Learned estimates of DFT results (not first-principles results).

When Ca2Mn6V2HgS11 in Cmm2 is calculated with ML-r2SCAN+rVV10, the predicted band gap is 0.90 eV. We ran ML-r²SCAN on La9Pt2Au2S12O in R3m and found that its modulus of rigidity is 23.4 GPa. When AlSb0.4375As0.5625/InP0.3125As0.6875, pseudomorphic on InP(110) is calculated with ML-HSE06 + SOC (remark: this method failed a lab check), the barrier height for holes going from the first layer to the second layer is -0.09 eV. When a (20-1)-oriented surface of Cs2Mo2O7 in C2/m, #12 is calculated with ML-r2SCAN+rVV10, the specific surface energy is 0.25 J m-2. When the amorphous GaScO3/GaN interface is calculated with ML-r2SCAN with hybrid band edges (remark: a learned potential made the glass; this method failed a lab check), the barrier height for electrons going from the semiconductor to the insulator is 1.18 eV. When glassy (Ti0.91Hf0.09)O2 is calculated with ML-r2SCAN+rVV10 (remark: a learned potential made the glass), the mass density ρ_m is 4.50 g/cm^3. We ran ML-r2SCAN+U on ZnNiGeO4 in Imma, #74 and found that its m_e* is 0.30 m_0. When LaMg3As3 in R-3, #148 is calculated with ML-r²SCAN, the modulus of rigidity is 37.0 GPa. We ran ML-r2SCAN+rVV10 on Mn2CdHg4Ge2Br18 in C2/m, #12 and found that its bulk elastic modulus is 19.0 GPa. When GaSb/In0.9375Al0.0625As0.5625Sb0.4375, pseudomorphic on Al0.9375Ga0.0625Sb(001) is calculated with ML-HSE06 + SOC (remark: this method failed a lab check), the barrier height for holes going from the first layer to the second layer is 0.23 eV. We ran ML-r2SCAN+rVV10 with HSE06 band edges on Cu(111) on SiO2(001) (α-cristobalite structure) and found that its φ_Bn is 3.45 eV. When Al0.5Ga0.5As0.3125P0.6875/Cd0.625Zn0.375S, pseudomorphic on GaAs(001) is calculated with ML-HSE06 + SOC (remark: this method failed a lab check), the barrier height for electrons going from the first layer to the second layer is -0.49 eV. We ran ML-HSE06 on Sb2O3Cl3 in P4/mmm, #123 and found that its predicted band gap is 0.00 eV. When scandium on the sulfur site in NaCuTiS3 in Pnma, #62 is calculated with ML-r2SCAN with HSE06 band edges (remark: further charges may be stable), the ε(+1/0) − E_v is 0.69 eV. When Zr(0001) on NiSi(011) (MnP structure) is calculated with ML-r2SCAN+rVV10 (remark: this method failed a lab check), the work of separation is 4.01 J m-2. When Pm-3m TiIr3(100) on I-42d SiO2(001) is calculated with ML-r2SCAN+rVV10 with HSE06 band edges (remark: this method failed a lab check), the φ_Bn is 3.33 eV. When 1L-MoS2 on a Ti3C2Cl2 electrode is calculated with ML-r2SCAN+rVV10, the unrelaxed interfacial cleavage energy is 0.29 J m-2. When Fr3CsNa4Br4Cl16 in P-1, #2 is calculated with ML-HSE06, the predicted band gap is 3.19 eV. We ran ML-r²SCAN on Ga4Pt4Bi in I4/mmm and found that its plasma energy ħω_p is 5.51 eV. When TiSn2Hg3As6O24 in C2/m is calculated with ML-r²SCAN, the m_e* is 0.44 m_0. We ran ML-r2SCAN+rVV10 on glassy In20.5Ga7.8Sn6.2Al4.3O61.2 (remark: a learned potential made the glass) and found that its mass density ρ_m is 6.21 g/cm^3. We ran ML-DD-RSH-CAM on Li on Mg's site in MgAl2O4 in Fd-3m (remark: further charges may be stable) and found that its acceptor ionization energy (0/-1) is 2.69 eV. We ran ML-r²SCAN on a (11-21)-oriented surface of Nb2Fe3Al in P63/mmc, #194 and found that its specific surface energy is 2.65 J m-2. When glassy Hf20Mg7.8Zr5.6Si3.7O56N6.9 is calculated with ML-r²SCAN (remark: a learned potential made the glass), the static k value is 17.8. When glassy Si29.6Hf6.1P2.7O28.3N33.2 is calculated with ML-r2SCAN+rVV10 (remark: a learned potential made the glass), the mass density ρ_m is 3.94 g/cm^3. We ran ML-HSE06 on RbHPO3F in P-1, #2 and found that its predicted band gap is 7.19 eV. When TaCrMn4Si6B6 in Amm2, #38 is calculated with ML-r²SCAN, the formation energy is -0.29 eV atom⁻¹. We ran ML-r2SCAN+rVV10 on MgPb4Se5 in P4/nmm, #129 and found that its direction-averaged phonon thermal conductivity of the isotopically pure crystal at 300 K from the Boltzmann transport equation with r2SCAN is 1.25 W/mK. We ran ML-r2SCAN+rVV10 on a (01-12)-oriented surface of Ba2CdO3 in P-3m1, #164 and found that its valence band maximum below the vacuum level is 3.55 eV. We ran ML-r²SCAN on Nb5V6Al in Immm, #71 and found that its plasma energy ħω_p is 2.98 eV. When Li7CuMg48Sc8O64 in I4/mmm, #139 is calculated with ML-r²SCAN, the m_e* is 1.23 m_0. We ran ML-r²SCAN on TiMnZr4 in F-43m, #216 and found that its bulk elastic modulus is 90 GPa.